* columbite MnNb₂O₆: ML-r²SCAN, quasi-harmonic to first order mean linear thermal expansion coefficient at 300 K from r2SCAN 6.4 ×10⁻⁶ K⁻¹
* Na3AlO3 [C2/m]: ML-r²SCAN, quasi-harmonic to first order mean linear thermal expansion coefficient at 300 K from r2SCAN 19.3 ×10⁻⁶ K⁻¹
* Si₃Zr [P4̄m2, #115]: ML-r2SCAN αV/3 at 300 K 8.4 ×10⁻⁶ K⁻¹
* YPtZn₂Ga [Imm2, #44]: ML-r²SCAN, quasi-harmonic to first order mean linear thermal expansion coefficient at 300 K from r2SCAN 13.8 ×10⁻⁶ K⁻¹
* Mn₅Te₄Pd₁₀Au₁₁ [I4/m, #87]: ML-r2SCAN αV/3 at 300 K 15.4 ×10⁻⁶ K⁻¹
* Nb3SeO3 [P63/m]: ML-r²SCAN+rVV10, quasi-harmonic to first order mean linear thermal expansion coefficient at 300 K from r2SCAN 6.1 ×10⁻⁶ K⁻¹
* Th10Si3P3 [P-62m]: ML-r²SCAN, quasi-harmonic to first order mean linear thermal expansion coefficient at 300 K from r2SCAN 8.3 ×10⁻⁶ K⁻¹
* Sc₆RuIn₂ [P6̄2m, #189]: ML-r²SCAN, quasi-harmonic to first order mean linear thermal expansion coefficient at 300 K from r2SCAN 11.3 ×10⁻⁶ K⁻¹